Rough figures, taken from calculations and perturbed at random

- HfO2 (Pca21), La_Hf-Mg_Hf pair: approximate HSE06 ε(0/-1) above the valence band maximum 0.82 eV